Surrogate-model predictions for real and hypothetical materials (not first-principles results).

| compound | functional | energy per unit interface area [J/m2] |
|---|---|---|
| ScPt/F-terminated diamond(110) Schottky contact | ML-DFT-r2SCAN | -4.46 |
| YPt2/β-Ga2O3(100) Schottky contact | ML-DFT-r2SCAN | -1.63 |
| LaRu2/GaAs(110) Schottky contact | ML-DFT-r2SCAN | -1.36 |
| LaH2/ZnS(110) Schottky contact | ML-DFT-r2SCAN | -1.57 |